Approximate values from a learned model for materials that may not exist (not simulated directly)

With ML-HSE06 with spin–orbit coupling, we obtain for Al0.0625Ga0.9375As/GaAs on AlAs0.375P0.625(001) (remark: this method failed a lab check) a valence-band edge of Al0.0625Ga0.9375As above that of GaAs of -0.04 eV.
Calculations on the Ga0.25In0.75As/In0.25Al0.75As0.3125Sb0.6875 interface on GaAs(110) with ML-HSE06 with spin–orbit coupling (remark: this method failed a lab check) yield a valence-band edge of In0.75Ga0.25As above that of In0.25Al0.75As0.3125Sb0.6875 of -0.38 eV.
With ML-HSE06 with spin–orbit coupling, we obtain for the In0.125Al0.75Ga0.125N/GaN interface on AlN(10−10) (remark: this method failed a lab check) a valence-band edge of In0.125Al0.75Ga0.125N above that of GaN of -0.45 eV.
With ML-HSE06 with spin–orbit coupling, we obtain for the In0.1875Al0.5625Ga0.25P/CdSe interface on GaAs(001) (remark: this method failed a lab check) a valence-band edge of In0.1875Al0.5625Ga0.25P above that of CdSe of -0.04 eV.
With ML-HSE06 with spin–orbit coupling, we obtain for the AlP0.75As0.25/InSb interface on GaAs0.5P0.5(001) (remark: this method failed a lab check) a valence-band edge of AlAs0.25P0.75 above that of InSb of -2.31 eV.
With ML-HSE06 with spin–orbit coupling, we obtain for the GaSb0.6875As0.3125/GaAs interface on MgS0.375Se0.625(001) (remark: this method failed a lab check) a valence-band edge of GaAs0.3125Sb0.6875 above that of GaAs of 0.56 eV.
With ML-HSE06 with spin–orbit coupling, we obtain for the ZnO/Ga0.9375In0.0625N interface on GaN(0001) (remark: this method failed a lab check) a valence-band edge of ZnO above that of In0.0625Ga0.9375N of 0.03 eV.
Calculations on the Ga0.5In0.5P/Zn0.625Hg0.375S interface on GaAs(001) with ML-HSE06 with spin–orbit coupling (remark: this method failed a lab check) yield a valence-band edge of In0.5Ga0.5P above that of Hg0.375Zn0.625S of 0.55 eV.
With ML-HSE06 with spin–orbit coupling, we obtain for the Hg0.25Mg0.75S0.5625Te0.4375/Al0.9375Ga0.0625As0.5625Sb0.4375 interface on In0.0625Al0.9375As(001) (remark: this method failed a lab check) a valence-band edge of Hg0.25Mg0.75S0.5625Te0.4375 above that of Al0.9375Ga0.0625As0.5625Sb0.4375 of -0.78 eV.
With ML-HSE06 with spin–orbit coupling, we obtain for the In0.1875Ga0.8125As0.1875Sb0.8125/GaSb0.875P0.125 interface on InP(001) (remark: this method failed a lab check) a valence-band edge of In0.1875Ga0.8125As0.1875Sb0.8125 above that of GaP0.125Sb0.875 of 0.07 eV.
Calculations on the ZnS0.25Se0.375Te0.375/Al0.4375Ga0.5625As0.5Sb0.5 interface on InP(001) with ML-HSE06 with spin–orbit coupling (remark: this method failed a lab check) yield a valence-band edge of ZnS0.25Se0.375Te0.375 above that of Al0.4375Ga0.5625As0.5Sb0.5 of -0.67 eV.
With ML-HSE06 with spin–orbit coupling, we obtain for In0.8125Al0.1875As/Al0.5625Ga0.4375As on GaAs(001) (remark: this method failed a lab check) a valence-band edge of In0.8125Al0.1875As above that of Al0.5625Ga0.4375As of 0.49 eV.
With ML-HSE06 with spin–orbit coupling, we obtain for the Sn0.0625Ge0.9375/Ge0.46875Si0.53125 interface on GaAs(110) (remark: this method failed a lab check) a valence-band edge of Ge0.9375Sn0.0625 above that of Si0.53125Ge0.46875 of 0.48 eV.
Calculations on the In0.25Al0.75As0.625Sb0.375/Ga0.3125Al0.6875As interface on GaAs(001) with ML-HSE06 with spin–orbit coupling (remark: this method failed a lab check) yield a valence-band edge of In0.25Al0.75As0.625Sb0.375 above that of Al0.6875Ga0.3125As of 0.74 eV.
With ML-HSE06 with spin–orbit coupling, we obtain for the Zn0.875Mg0.125O/In0.1875Al0.6875Ga0.125N interface on GaN(0001) (remark: this method failed a lab check) a valence-band edge of Mg0.125Zn0.875O above that of In0.1875Al0.6875Ga0.125N of 0.26 eV.
With ML-HSE06 with spin–orbit coupling, we obtain for the AlP/In0.25Al0.75As0.9375P0.0625 interface on GaAs(001) (remark: this method failed a lab check) a valence-band edge of AlP above that of In0.25Al0.75As0.9375P0.0625 of -0.57 eV.
With ML-HSE06 with spin–orbit coupling, we obtain for the Al0.125Ga0.875As0.25P0.75/In0.4375Ga0.5625As0.875Sb0.125 interface on GaAs(110) (remark: this method failed a lab check) a valence-band edge of Al0.125Ga0.875As0.25P0.75 above that of In0.4375Ga0.5625As0.875Sb0.125 of -0.74 eV.
Calculations on GaAs0.5625P0.4375/CdSe on GaAs(001) with ML-HSE06 with spin–orbit coupling (remark: this method failed a lab check) yield a valence-band edge of GaAs0.5625P0.4375 above that of CdSe of 0.44 eV.
Calculations on the Ga0.125In0.875As/ZnSe0.8125S0.1875 interface on GaAs(110) with ML-HSE06 with spin–orbit coupling (remark: this method failed a lab check) yield a valence-band edge of In0.875Ga0.125As above that of ZnS0.1875Se0.8125 of 1.37 eV.
With ML-HSE06 with spin–orbit coupling, we obtain for the Ga0.1875In0.8125As/In0.875Al0.125As0.6875P0.3125 interface on In0.625Al0.375As(001) (remark: this method failed a lab check) a valence-band edge of In0.8125Ga0.1875As above that of In0.875Al0.125As0.6875P0.3125 of 0.21 eV.
With ML-HSE06 with spin–orbit coupling, we obtain for the In0.6875Ga0.3125As0.5625P0.4375/Ga0.4375Al0.5625P interface on Ge(001) (remark: this method failed a lab check) a valence-band edge of In0.6875Ga0.3125As0.5625P0.4375 above that of Al0.5625Ga0.4375P of 0.57 eV.
With ML-HSE06 with spin–orbit coupling, we obtain for the Al0.625Ga0.375As0.875Sb0.125/Sn0.0625Ge0.9375 interface on In0.1875Al0.8125As(001) (remark: this method failed a lab check) a valence-band edge of Al0.625Ga0.375As0.875Sb0.125 above that of Ge0.9375Sn0.0625 of -0.84 eV.
With ML-HSE06 with spin–orbit coupling, we obtain for the Ge0.34375Si0.65625/Mg0.5Zn0.5Te interface on GaSb(110) (remark: this method failed a lab check) a valence-band edge of Si0.65625Ge0.34375 above that of Zn0.5Mg0.5Te of 0.76 eV.
With ML-HSE06 with spin–orbit coupling, we obtain for the Al0.625In0.375P/Ga0.5625In0.4375As interface on InP(001) (remark: this method failed a lab check) a valence-band edge of In0.375Al0.625P above that of In0.4375Ga0.5625As of -0.56 eV.